Crystal	Symmetry	Functional	Energy of formation [eV/atom]
Mg₄ThN₄	I4/mcm	ML-SCAN	-1.04